# ML estimates for real and hypothetical materials

[ML-HSE06 on a learned potential's paths] MgP₂ in P2₁/c, migration of the Mg vacancy, ion charge: 2, path: the easiest: migration energy = 0.82 eV
[ML-r2SCAN] a-SiO₂/crystalline TaN interface (remark: a learned potential made the glass): W_sep (unrelaxed) = 0.58 J m-2
[ML-r2SCAN] Li₃Rh₄As(0001) in R3̄m: surface formation energy = 1.37 J m-2
[ML-r2SCAN] Ba₃Sr₂V₃O₁₃ in P3̄: CBM effective mass = 13.4 mₑ